Machine-learning estimates, not calculations

When the trigonal Ti2O(01-11)/tetragonal TaP(103) interface is calculated with ML-estimated r²SCAN+rVV10, the W_sep is 3.11 J m-2.